Predictions of a model fitted to DFT:

When BaRaNa2Al2H12 [#14] is calculated with ML-DFT-r2SCAN, the mean lattice thermal conductivity with one isotope of each element at 300 K by the Boltzmann equation in r2SCAN is 1.38 W/(m K). When lithium osmium oxide (Li2OsO4) [#2] (for T = 300 K) is calculated with ML-DFT-r2SCAN, the isotopically pure lattice thermal conductivity is 3.4 W/(m K). When ordered Sr0.25Ca0.75SiN2 [#9] (for T = 300 K) is calculated with ML-DFT-r2SCAN, the isotopically pure lattice thermal conductivity is 3.22 W/(m K). We ran ML-DFT-r2SCAN on ordered Sn0.25Ge0.25Si0.5 [#122] (temperature: 300) and found that its mean lattice thermal conductivity with one isotope of each element at 300 K by the Boltzmann equation in r2SCAN is 72 W/(m K). We ran ML-DFT-r2SCAN on praseodymium strontium oxide (PrSrO3) [#156] (for T = 300 K) and found that its isotopically pure lattice thermal conductivity is 3.8 W/(m K). We ran ML-DFT-r2SCAN on MgSi2B2O8 [#81] and found that its mean lattice thermal conductivity with one isotope of each element at 300 K by the Boltzmann equation in r2SCAN is 14.6 W/(m K). When C14H16O [R3m] (at 300 K) is calculated with ML-DFT-r2SCAN, the isotopically pure lattice thermal conductivity is 1.59 W/(m K). We ran ML-r²SCAN+D4 on GdTeBr [#156] and found that its mean lattice thermal conductivity with one isotope of each element at 300 K by the Boltzmann equation in r2SCAN is 2.90 W/(m K). We ran ML-DFT-r2SCAN on TaSbO4 [#60] (for T = 300 K) and found that its isotopically pure lattice thermal conductivity is 2.22 W/(m K). We ran ML-r²SCAN+U on Na4NiI6F [#8] (for T = 300 K) and found that its isotopically pure lattice thermal conductivity is 0.42 W/(m K). When S6O18 [#148] (for T = 300 K) is calculated with ML-DFT-r2SCAN, the isotopically pure lattice thermal conductivity is 2.51 W/(m K). When MgCd4S5 [Pm] (at 300 K) is calculated with ML-r²SCAN+rVV10, the isotopically pure lattice thermal conductivity is 6.5 W/(m K). We ran ML-DFT-r2SCAN on BaZrC2O6 [#8] (temperature: 300) and found that its mean lattice thermal conductivity with one isotope of each element at 300 K by the Boltzmann equation in r2SCAN is 1.25 W/(m K). We ran ML-DFT-r2SCAN on bismuth indium oxide (Bi4In2O9) [#165] and found that its mean lattice thermal conductivity with one isotope of each element at 300 K by the Boltzmann equation in r2SCAN is 1.78 W/(m K). When Na2Mg2(CO3)3 [#38] (for T = 300 K) is calculated with ML-DFT-r2SCAN, the isotopically pure lattice thermal conductivity is 2.77 W/(m K). When Ag2GeTeS2 [#44] (for T = 300 K) is calculated with ML-DFT-r2SCAN, the isotopically pure lattice thermal conductivity is 0.55 W/(m K). When nickel thorium oxide (NiTh2O4) [#164] (for T = 300 K) is calculated with ML-DFT-r2SCAN, the isotopically pure lattice thermal conductivity is 5.9 W/(m K). When ordered Hf0.875Zr0.125IBr0.875Cl0.125 [#160] (temperature: 300) is calculated with ML-r²SCAN+rVV10, the mean lattice thermal conductivity with one isotope of each element at 300 K by the Boltzmann equation in r2SCAN is 4.4 W/(m K). We ran ML-DFT-r2SCAN on FeEu2(CN2)I3 [#227] (for T = 300 K) and found that its isotopically pure lattice thermal conductivity is 1.04 W/(m K). We ran ML-r²SCAN+U on VOF (vanadium(III) oxyfluoride) [#4] (for T = 300 K) and found that its isotopically pure lattice thermal conductivity is 13.5 W/(m K). When VO2F (vanadium dioxyfluoride) [#15] (for T = 300 K) is calculated with ML-DFT-r2SCAN, the isotopically pure lattice thermal conductivity is 5.5 W/(m K). When ordered K1.5Li0.5ThO3 [#15] (for T = 300 K) is calculated with ML-DFT-r2SCAN, the isotopically pure lattice thermal conductivity is 1.61 W/(m K). We ran ML-DFT-r2SCAN on BaHf(AsO4)2 [#4] (for T = 300 K) and found that its isotopically pure lattice thermal conductivity is 1.14 W/(m K). We ran ML-r²SCAN+rVV10 on ruthenium niobium oxide (RuNbO5) [#5] and found that its mean lattice thermal conductivity with one isotope of each element at 300 K by the Boltzmann equation in r2SCAN is 8.6 W/(m K). When orthorhombic calcium stannate (for T = 300 K) is calculated with ML-DFT-r2SCAN, the isotopically pure lattice thermal conductivity is 6.9 W/(m K). When YF3 (yttrium fluoride) [#58] (for T = 300 K) is calculated with ML-DFT-r2SCAN, the isotopically pure lattice thermal conductivity is 3.9 W/(m K). We ran ML-DFT-r2SCAN on Si2B3As3C8 [#83] (temperature: 300) and found that its mean lattice thermal conductivity with one isotope of each element at 300 K by the Boltzmann equation in r2SCAN is 121 W/(m K). We ran ML-r²SCAN+rVV10 on LuOI (lutetium oxyiodide) [#129] (for T = 300 K) and found that its isotopically pure lattice thermal conductivity is 5.3 W/(m K). We ran ML-DFT-r2SCAN on calcium magnesium cadmium selenide (Ca3Mg2Cd2Se7) [#5] (temperature: 300) and found that its mean lattice thermal conductivity with one isotope of each element at 300 K by the Boltzmann equation in r2SCAN is 1.74 W/(m K). We ran ML-DFT-r2SCAN on CsTlZnSiSe4 [#15] and found that its mean lattice thermal conductivity with one isotope of each element at 300 K by the Boltzmann equation in r2SCAN is 0.33 W/(m K). When Lu5CdSc5SiO18 [P1] (at 300 K) is calculated with ML-DFT-r2SCAN, the isotopically pure lattice thermal conductivity is 3.11 W/(m K). When BaC2O6 [#162] (for T = 300 K) is calculated with ML-DFT-r2SCAN, the isotopically pure lattice thermal conductivity is 1.86 W/(m K).